Ca3V2CuO8 [C2/c], at 300 K / ML-r2SCAN+U / isotopically pure κ_ph: 1.6 W/mK